Surrogate-model predictions

SmRh (111) [Pm$\bar{3}$m] covered by BaNb$_{4}$O$_{6}$ (001) [P4/mmm]; surrogate r2SCAN+rVV10; work of separation 2.47 J/m²
Pnma NiSi(001) on Pm-3m SmRh(110); surrogate r2SCAN+rVV10; work of separation 3.62 J/m²
HoTe (100) [Fm$\bar{3}$m] covered by Be (10$\bar{1}$1) [P6$_{3}$/mmc]; surrogate r2SCAN+rVV10; work of separation 1.57 J/m²
NbAs (001) [I4$_{1}$md] covered by ZrTe$_{2}$ (0001) [P$\bar{3}$m1]; surrogate r2SCAN+rVV10; work of separation 2.02 J/m²
OsAs$_{2}$ (010) [Pnnm] covered by MoS$_{2}$ (0001) [R3m]; surrogate r2SCAN+rVV10; work of separation 0.43 J/m²
Cu$_{3}$Au (100) [Pm$\bar{3}$m] covered by Zr$_{2}$Ni (110) [I4/mcm]; surrogate r2SCAN+rVV10; work of separation 3.57 J/m²
Ta$_{3}$I$_{7}$ (001) [Cmce] covered by CdSe (11$\bar{2}$0) [P6$_{3}$mc]; surrogate r2SCAN+rVV10; work of separation 0.17 J/m²
MoSi$_{2}$ (110) [I4/mmm] covered by Mo$_{2}$C (010) [Pbcn]; surrogate r2SCAN+rVV10; work of separation 4.28 J/m²
Fm-3m ZrN(100) on P-4m2 AlInAs2(100) [zincblende (110)]; surrogate r2SCAN+rVV10 (remark: this method failed a lab check: work of separation); work of separation 1.18 J/m²
CoPt (001) [P4/mmm] covered by HoTl (110) [Pm$\bar{3}$m]; surrogate r2SCAN+rVV10; work of separation 3.76 J/m²
Ca$_{3}$VN$_{3}$ (100) [Cmcm] covered by ZrO$_{2}$ (100) [Pca2$_{1}$]; surrogate r2SCAN+rVV10; work of separation 1.41 J/m²
RbSmO$_{2}$ (0001) [R$\bar{3}$m] covered by Hf (0001) [P6$_{3}$/mmc]; surrogate r2SCAN+rVV10 (remark: this method failed a lab check: work of separation); work of separation 0.39 J/m²